1. B10H6As2O4 [P-1], As vacancy: ML-DFT-HSE06 (remark: further charges may be stable) transition level above valence band (+1/0) 1.30 eV